Output of a DFT surrogate for possibly hypothetical materials

When the Ta3B2(100)/hexagonal NbN(10-10) interface is calculated with ML-r²SCAN+rVV10 (remark: this method failed a lab check), the interfacial work of separation is 3.7 J/m2.

We ran ML-r2SCAN meta-GGA on rhombohedral HgPuTe2 (space group R-3) and found that its shear modulus is 10 GPa.